A fitted model's guesses for materials that may not exist (not first-principles results):

When an Au(111) contact to 1L-PtSe2 is calculated with ML-r2SCAN+rVV10 with HSE06 band edges (remark: this method failed a lab check), the electron barrier is 0.80 eV.
We ran ML-r2SCAN+rVV10 with HSE06 band edges on a Ni(111) contact to 1L-SnSe (remark: this method failed a lab check) and found that its electron barrier is 0.59 eV.
When a NbS2 contact to 1L-HfSe2 is calculated with ML-r2SCAN+rVV10 with HSE06 band edges (remark: this method failed a lab check), the electron barrier is 1.19 eV.
When monolayer GaTe on Ni(111) is calculated with ML-r2SCAN+rVV10 with HSE06 band edges (remark: this method failed a lab check), the electron barrier is 0.70 eV.
We ran ML-r2SCAN+rVV10 with HSE06 band edges on a Ru(10-10) contact to 1L-MoS2 (remark: this method failed a lab check) and found that its electron barrier is 0.83 eV.
When a NbN(100) contact to 1L-HfSe2 is calculated with ML-r2SCAN+rVV10 with HSE06 band edges (remark: this method failed a lab check), the electron barrier is 0.15 eV.
We ran ML-r2SCAN+rVV10 with HSE06 band edges on a Re(10-10) contact to 1L-Sb2Te3 (remark: this method failed a lab check) and found that its electron barrier is -0.10 eV.
We ran ML-r2SCAN+rVV10 with HSE06 band edges on an AuIn2(111) contact to 1L-ZrNCl (remark: this method failed a lab check) and found that its electron barrier is 0.16 eV.
When a Cd(10-10) contact to 1L-SnS is calculated with ML-r2SCAN+rVV10 with HSE06 band edges (remark: this method failed a lab check), the electron barrier is 0.84 eV.
When a VSe2 contact to 1L-phosphorene is calculated with ML-r2SCAN+rVV10 with HSE06 band edges (remark: this method failed a lab check), the electron barrier is 1.17 eV.
We ran ML-r2SCAN+rVV10 with HSE06 band edges on a PdTe2 contact to 1L-GeSe (remark: this method failed a lab check) and found that its electron barrier is 1.30 eV.
When an As(01-12) contact to 1L-GeSe is calculated with ML-r2SCAN+rVV10 with HSE06 band edges (remark: this method failed a lab check), the electron barrier is 1.17 eV.
When an As(0001) contact to 1L-phosphorene is calculated with ML-r2SCAN+rVV10 with HSE06 band edges (remark: this method failed a lab check), the electron barrier is 0.61 eV.
We ran ML-r2SCAN+rVV10 with HSE06 band edges on monolayer GeS on Zn(10-10) (remark: this method failed a lab check) and found that its electron barrier is 0.94 eV.
We ran ML-r2SCAN+rVV10 with HSE06 band edges on a ZrN(100) contact to 1L-PbI2 (remark: this method failed a lab check) and found that its electron barrier is 0.45 eV.
When a Ru(10-10) contact to 1L-ZrNCl is calculated with ML-r2SCAN+rVV10 with HSE06 band edges (remark: this method failed a lab check), the electron barrier is 0.09 eV.